Task: estimate the ML-DFT-r2SCAN result for SrMnAl9 (P63/mmc).
Answer: lowest plasmon 14.5 eV

Task: estimate the ML-DFT-r2SCAN result for Cu4Er3Ge4 (Immm, #71).
Answer: lowest plasmon 16.0 eV